Task: estimate the ML-DFT-r2SCAN result for Sc₈Sb₃NIn₃ in R3̄m, rhombohedral.
Answer: bare plasma frequency ω_pl 1.93 eV

Q: What does ML-r²SCAN+rVV10 with HSE06 band edges give for Cmc21 ZrGeTe4(010) on R-3m RbErS2(10-11) (remark: 4f levels left out)?
A: The valence band step from RbErS₂ to ZrGeTe₄ is 1.23 eV.